A fitted model's guesses for real and hypothetical materials:

amorphous HfTe (atomic ratio Hf:Te = 6:94) by ML-r2SCAN+rVV10 (remark: a learned potential made the glass) -> Young's modulus 19.9 GPa
amorphous Sb11Te8Ge8S61Se12 by ML-r2SCAN+D3 (remark: a learned potential made the glass) -> estimated gap without tail states 1.63 eV
CaPt9Fe2 (#123) by ML-r2SCAN meta-GGA -> shear modulus 79 GPa
P4/nmm PrOBr(001) on I-42d CuInS2(101) by ML-r2SCAN+rVV10 with HSE06 band edges (remark: 4f levels left out) -> valence offset (film less substrate) -1.85 eV
W dissolved in Pt at 650 K by ML-r2SCAN meta-GGA -> free energy of segregation to grain boundaries -0.03 eV
H25C28O6F7 (#11), (001) facet, from the bulk band edges by ML-r2SCAN meta-GGA -> ionization potential 5.61 eV
In0.4375Ga0.5625As0.4375Sb0.5625/AlAs grown on GaAs(110) by ML-HSE06 + SOC (remark: this method failed a lab check) -> electron barrier from the first layer into the second 0.37 eV
Fe3Y2N4 (#115) by ML-HSE06 hybrid DFT -> estimated band gap 0.00 eV
cubic CsPbBr3 (100)/rhombohedral CsGeI3 (11-20) by ML-r2SCAN+rVV10 (remark: this method failed a lab check) -> work of separation 0.17 J/m²
amorphous Hf–Si–La–Ti–O (12.4 at.% Hf, 9.3 at.% Si, 6.5 at.% La, 6.2 at.% Ti and 65.6 at.% O) by ML-r2SCAN with HSE06's shift (remark: a learned potential made the glass; this method failed a lab check) -> estimated Tauc gap 4.52 eV
C14H14NiN8O2 (P21/c) by ML-r2SCAN+rVV10 -> shear modulus 7.8 GPa
Ru3Au gate electrode on amorphous HfO2 by ML-r2SCAN meta-GGA (remark: a learned potential made the glass) -> unrelaxed work of separation 1.16 J/m²
Zr8Sc2O19 (#115), (101) facet by ML-r2SCAN+rVV10 -> surface energy 1.36 J/m²
amorphous SiAsTe (atomic ratio Si:As:Te = 69:19:12) by ML-r2SCAN+D3 (remark: a learned potential made the glass) -> formation energy -0.18 eV/atom
LaPt5/AlGaSb2 (001) Schottky junction by ML-r2SCAN meta-GGA -> interface energy -0.16 J/m²
cubic TaN (100) on a cubic PtP2 (100) substrate by ML-r2SCAN+rVV10 with HSE06 band edges (remark: this method failed a lab check) -> electron barrier 1.22 eV
Pd2RbS3 (#166), (0001) facet by ML-r2SCAN+rVV10 -> ionization potential 3.38 eV
NbZr2GaO8 (#4), Si-for-Ga substitution by ML-DD-RSH-CAM (remark: further charges may be stable) -> transition level above valence band (+1/0) 4.75 eV
monolayer ZrS3 on IrO2(110) by ML-r2SCAN+rVV10 with HSE06 band edges (remark: this method failed a lab check) -> electron barrier 0.75 eV
La(NH2)I2 (Cmcm) by ML-r2SCAN meta-GGA -> formation energy -1.27 eV per atom
TiSc2NiS6 (#146) by ML-r2SCAN+U and HSE06 -> electronic permittivity 9.3
Dy2O3 (Ia-3), Cl on O's site by ML-HSE06 hybrid DFT (remark: further charges may be stable; 4f levels left out) -> transition level above valence band (+1/0) 4.86 eV
amorphous Hf–Mg–Y–O (27.8 at.% Hf, 6.1 at.% Mg, 1.8 at.% Y and 64.3 at.% O) by ML-r2SCAN with HSE06's shift (remark: a learned potential made the glass; this method failed a lab check) -> estimated Tauc gap 5.55 eV
C9H15NO7S (#1) by ML-r2SCAN+rVV10 -> formation energy -0.50 eV per atom